Estimated by a model fitted to DFT

Formula	Case	Functional	Result
elemental silicon	substitutional Pt dopant paired with a substitutional Au dopant	ML-estimated DFT-HSE06	binding energy (energy released on pairing) for EF at midgap 1.48 eV
α-aluminium oxide	Cu atom occupying an Al lattice site paired with a C atom occupying an Al lattice site	ML-estimated DFT-HSE06	binding energy (energy released on pairing) for C_{Al}^× + Cu_{Al}′′ ⇌ (C_{Al}-Cu_{Al})′′ 1.01 eV